Estimated by a model fitted to DFT

crystal; symmetry; case; method; remark; result
monoclinic hafnium oxide; -; interstitial hydrogen next to interstitial beryllium; surrogate HSE; shallow levels aren't counted; ε(3+/+) − Ev 3.16 eV
SiC; P63mc; Cd migration by the vacancy mechanism, 4H, on Si's site, paired with a vacancy of Si, charge +2; ML-predicted r²SCAN; -; migration barrier 4.32 eV